Provenance: each value below was estimated by a machine-learned model emulating the named method, and none was calculated or measured. Some random noise has been added.

The segregation energy (negative when the best interface site is more stable than a site inside the semiconductor) for a single niobium interstitial located at the Ge(001)/alpha-FeSi$_{2}$ boundary (remark: an idealized interface), according to ML-estimated r²SCAN, is -4.1 eV.
Using ML-estimated r²SCAN, we find that the segregation energy (minimum dopant energy over interface sites minus its energy within the semiconductor) for the gold interstitial at the interface of Si(001) with an overlayer of a-Ba$_{0.8}$La$_{0.2}$O$_{1.1}$ (remark: an idealized interface; a learned potential made the glass) is -2.3 eV.
Next is silver at an interstitial site at the interface of Si(001) with an overlayer of TaPt$_{2}$ (remark: an idealized interface), where ML-estimated r²SCAN puts the dopant segregation energy (best interface site relative to the semiconductor interior, negative if the interface is preferred) at -1.99 eV.
Note on an extra zinc atom between lattice sites where ScAs (rock salt) meets Si(001) (remark: an idealized interface): segregation energy (best interface site versus semiconductor bulk, negative values favour pile-up) with ML-estimated r²SCAN is -1.1 eV.
Using ML-estimated r²SCAN, we find that the interface segregation energy (lowest-energy interface site minus semiconductor bulk site) for interstitial carbon at the Ge(001) face beneath a layer of Yb$_{3}$Ge$_{5}$ (remark: an idealized interface) is -2.68 eV.
For an interstitial iron atom at the boundary between Si(001) and a film of Ta$_{2}$C (remark: an idealized interface), ML-estimated r²SCAN gives the segregation energy (final minus initial energy as the dopant leaves the semiconductor interior for the best interface site) as -3.4 eV.
The entry for the PdSn$_{3}$/Si(001) interface with an extra boron atom between lattice sites (remark: an idealized interface) records the ML-estimated r²SCAN segregation energy (energy change on moving the dopant from inside the semiconductor to its most stable interface site) as -3.4 eV.
What does ML-estimated r²SCAN give for the interface segregation energy (referenced to the dopant inside the semiconductor, negative if the best interface site attracts it) of an extra zinc atom between lattice sites at the interface between YGe and Si(110) (remark: an idealized interface)? about -2.2 eV.
We report the ML-estimated r²SCAN segregation energy (negative when the best interface site is more stable than a site inside the semiconductor) for Ta on SiGe(110) with the Al_Si substitutional defect at the interface (remark: an idealized interface) as -0.8 eV.
For the segregation energy (final minus initial energy as the dopant leaves the semiconductor interior for the best interface site) of an interstitial scandium atom at the plane of contact between Pd and Si(001) (remark: an idealized interface), ML-estimated r²SCAN yields -2.9 eV.
In ML-estimated r²SCAN, the minimum segregation energy (interface minus semiconductor interior, at the most favourable site) associated with the ScB$_{2}$/SiGe(001) heterointerface hosting boron on the Si sublattice (remark: an idealized interface) is -0.8 eV.
Q: What is the ML-estimated r²SCAN minimum segregation energy (interface minus semiconductor interior, at the most favourable site) for an extra manganese atom between lattice sites at the SiGe(110) face beneath a layer of VNi$_{2}$Ga (relaxed from COD 1522462) (remark: an idealized interface)? A: -2.57 eV.
Next is carbon at a site normally held by Si where Ca$_{5}$Ge$_{3}$ meets Si(001) (remark: an idealized interface), where ML-estimated r²SCAN puts the segregation energy (dopant energy at the best interface site minus that inside the semiconductor) at -0.2 eV.
The ML-estimated r²SCAN solute segregation energy (energy with the dopant at its preferred interface site less that with it in the semiconductor) for carbon on a host lattice site where Zr$_{3}$Cu$_{4}$Si$_{2}$ (relaxed from COD 1539121) meets Si(110) (remark: an idealized interface) is -1.2 eV.
Within the ML-estimated r²SCAN approximation, the solute segregation energy (energy with the dopant at its preferred interface site less that with it in the semiconductor) for the Mo/SiGe(001) heterointerface hosting arsenic occupying one Si site (remark: an idealized interface) takes the value -0.8 eV.
When the Pd_i defect at an interface site in the a-Al$_{2}$Mg$_{2}$O$_{5}$/Si(001) stack (remark: an idealized interface; a learned potential made the glass) is treated with ML-estimated r²SCAN, the segregation energy per dopant atom is about -0.5 eV.
ML-estimated r²SCAN interface segregation energy (lowest-energy interface site minus semiconductor bulk site) for interstitial palladium at the Si(110) face beneath a layer of Hf (hcp) (remark: an idealized interface): -2.0 eV.
With ML-estimated r²SCAN, the interfacial segregation energy (energy at the preferred interface site, taking the semiconductor interior as zero) for the a-Zr$_{0.9}$Al$_{0.1}$O$_{1.95}$/Si(001) interface with selenium on a host lattice site (remark: an idealized interface; a learned potential made the glass) is -1.2 eV.
